formula	symmetry	method	result
V2Cr2O11	C2/m	ML-r²SCAN+U	electronic permittivity 5.50
Sc$_{4}$Ag$_{3}$HO$_{7}$	#166	ML-DFT (r2SCAN)	electronic permittivity by r2SCAN 5.30
ScNbAl$_{2}$P$_{2}$O$_{12}$	#146	ML-HSE06, on the structure from r²SCAN	electronic permittivity 3.29
Sr$_{5}$Si$_{2}$N$_{6}$	#15	ML-hybrid DFT (HSE06)	electronic permittivity 4.70
Cu$_{2}$SiO$_{3}$	#15	ML-r²SCAN and HSE06	electronic permittivity 3.86
Ni$_{8}$Si$_{18}$O$_{41}$(BO$_{3}$)$_{2}$	#5	ML-DFT (r2SCAN)	electronic permittivity 2.60
ordered Mg$_{2}$Ta$_{0.5}$Nb$_{0.5}$N$_{3}$	#5	ML-hybrid DFT (HSE06)	electronic permittivity 7.21
PrLuO$_{3}$	#62	ML-DFT (r2SCAN)	electronic permittivity 4.34